Machine-learning estimates, not calculations

- P-43m Cu3TaTe4(100) on F-43m AlAs(110): estimated r²SCAN+rVV10 interfacial work of separation 0.5 J/m^2
- MoC(10$\bar{1}$0) on top of SrAgP(10$\bar{1}$2): estimated r²SCAN+rVV10 (remark: this method failed a lab check: work of separation) interfacial work of separation 2 J/m^2
- Al(111)–B-terminated TiB$_{2}$(0001) interface: estimated r²SCAN+rVV10 (remark: this method has passed no lab check, and failed one on pairs that react) interfacial work of separation 3.4 J/m^2
- Th(111) on top of VRh$_{3}$(111): estimated r²SCAN+rVV10 interfacial work of separation 4.1 J/m^2
- Rh(001)–MgB$_{2}$(10$\bar{1}$1) interface: estimated r²SCAN+rVV10 (remark: this method has passed no lab check, and failed one on pairs that react) interfacial work of separation 4.5 J/m^2
- YIr$_{2}$(100) on top of ZrMo$_{2}$(110): estimated r²SCAN+rVV10 interfacial work of separation 4.5 J/m^2
- PtAl(100) on top of K$_{2}$PdCl$_{4}$(001): estimated r²SCAN+rVV10 (remark: this method failed a lab check: work of separation) interfacial work of separation 0.9 J/m^2
- P63/mmc Zr3Al3C5(0001) on R-3m Bi4Se3(0001): estimated r²SCAN+rVV10 interfacial work of separation 1.5 J/m^2
- Ti$_{3}$SiC$_{2}$(0001) on top of ZnSe(111)A: estimated r²SCAN+rVV10 (remark: this method failed a lab check: work of separation) interfacial work of separation 2.7 J/m^2
- Al$_{3}$Sc(111)–SrO(110) interface: estimated r²SCAN+rVV10 (remark: this method failed a lab check: a work of adhesion's change between two substrates) interfacial work of separation 1.7 J/m^2
- Cmcm CrB(010) on Cmc21 WP2(010): estimated r²SCAN+rVV10 interfacial work of separation 3.1 J/m^2
- MgBe$_{2}$N$_{2}$(0001) on top of Ba$_{5}$Nb$_{4}$O$_{15}$(0001): estimated r²SCAN+rVV10 interfacial work of separation 0.9 J/m^2